Estimated by a model fitted to DFT

Within estimated r2SCAN+rVV10, Ni(001) on polar orthorhombic hafnia-structured ZrO₂(110) (remark: this method failed a lab check: a work of adhesion's change between two substrates) is found to have an interfacial cleavage energy of 2.09 J/m². a BaMoO₄(001)/Cu₃TaSe₄(100) stack was studied in estimated r2SCAN+rVV10, where its work of separation (WoS) equals 0.6 J/m². Within estimated r2SCAN+rVV10, Ga(010) on Nb-terminated NbB₂(0001) (remark: this method has passed no lab check, and failed one on pairs that react) is found to have an interfacial cleavage energy of 3.87 J/m². Within estimated r2SCAN+rVV10, a PtIn₂(110)/Zr₅Si₃(101̄0) stack is found to have a work of separation (WoS) of 2.9 J/m². Within estimated r2SCAN+rVV10, Sr(001) on Al-terminated V₂AlC(0001) (remark: this method has passed no lab check, and failed one on pairs that react) is found to have an interfacial cleavage energy of 1.41 J/m². Within estimated r2SCAN+rVV10, Cmcm Pd3Te2(010) on I41/amd YSi2(001) is found to have a work of separation (WoS) of 2.6 J/m². a HfIr₃(110)/monoclinic MoO₂(101̄) stack was studied in estimated r2SCAN+rVV10, where its work of separation (WoS) equals 2.8 J/m². a ThNiSn(110)/SnSe₂(0001) stack was studied in estimated r2SCAN+rVV10, where its work of separation (WoS) equals 2.14 J/m². a BaTe₃(100)/RbHoO₂(0001) stack was studied in estimated r2SCAN+rVV10, where its work of separation (WoS) equals 0.37 J/m². a LaCd(110)/YbIn(100) stack was studied in estimated r2SCAN+rVV10, where its work of separation (WoS) equals 2.04 J/m². Within estimated r2SCAN+rVV10, an Ag(110)/PbClF(001) stack (remark: this method failed a lab check: work of separation) is found to have a work of separation (WoS) of 0.45 J/m². Within estimated r2SCAN+rVV10, a Ti₅Se₄(100)/Cs₂SnCl₆(111) stack (remark: this method failed a lab check: work of separation) is found to have a work of separation (WoS) of 0.44 J/m².